formula; symmetry; functional; result
Ca2HfB9; Pmm2, #25; ML-r²SCAN; ħω_p 3.3 eV
Mg3Zn3Ni8Sb4P4; Cm, #8; ML-r²SCAN; ħω_p 3.4 eV
V2WTe6; C2/m; ML-r2SCAN+rVV10; ħω_p 1.3 eV
Mn4Rh5Si3; P-6m2, #187; ML-r²SCAN; ħω_p 2.8 eV
Ni5AgGa4; P4/mmm, #123; ML-r²SCAN; ħω_p 6.0 eV
Mg2IrGa2; I4/mmm; ML-r²SCAN; ħω_p 5.7 eV
La2PdCuSi2; P-6m2, #187; ML-r²SCAN; ħω_p 3.1 eV
CaCoRhC2; I-4m2, #119; ML-r²SCAN; ħω_p 3.9 eV
Y2Pt6Si; R-3m, #166; ML-r²SCAN; Drude plasma frequency calculated with r2SCAN 3.9 eV
Rh3C2; Cmcm, #63; ML-r²SCAN; ħω_p 4.3 eV
Hf2Ni; P63/mmc, #194; ML-r²SCAN; ħω_p 3.3 eV
ScCu5Zn2; P4/mmm; ML-r²SCAN; ħω_p 5.8 eV
TiTaNi14; P4/mmm, #123; ML-r²SCAN; ħω_p 2.8 eV
Y4Mn2In3AgAu12; C2/m; ML-r²SCAN; ħω_p 3.7 eV
La3In3AlGe2; P-62m; ML-r²SCAN; ħω_p 2.7 eV
SrMgPt; Pnma; ML-r²SCAN; ħω_p 3.8 eV
Ba6Ca3Mg; P21/m, #11; ML-r²SCAN; ħω_p 1.1 eV
ScZr2Al; Cmcm, #63; ML-r²SCAN; ħω_p 2.5 eV
Sr6Ca3Y2Mg18Cu2; Pm; ML-r²SCAN; ħω_p 2.7 eV
Sr2Ni3CuSn4; P-4m2, #115; ML-r²SCAN; ħω_p 4.6 eV
Y4Ga2AsP; P21/m, #11; ML-r2SCAN+rVV10; ħω_p 2.7 eV
Y9Si6IrRu4; C2/m, #12; ML-r²SCAN; ħω_p 1.9 eV
BaCa2Pd; Cmcm, #63; ML-r²SCAN; ħω_p 2.2 eV
Sr3Ti3ZnCu18Mo3; P4; ML-r²SCAN; ħω_p 2.6 eV
Cs5Ba21Sn7Au20; P-3m1, #164; ML-r²SCAN; ħω_p 1.4 eV
Sr2Ga2Ni9SnGe4; P4/mmm; ML-r²SCAN; ħω_p 4.3 eV
HfSc9Zn2; P4/mmm; ML-r²SCAN; ħω_p 1.8 eV
Y4NPTe2; P2/m, #10; ML-r2SCAN+rVV10; ħω_p 3.0 eV
Ga4Cu3Ag2; C2/m, #12; ML-r²SCAN; ħω_p 6.9 eV
Nd3GaC3; Pmma, #51; ML-r²SCAN; ħω_p 3.0 eV
Cs2NH2; C2, #5; ML-r²SCAN; ħω_p 1.6 eV
Nb2VIr9; P4/mmm; ML-r2SCAN, from the Fermi surface; average plasma frequency ωp 5.0 eV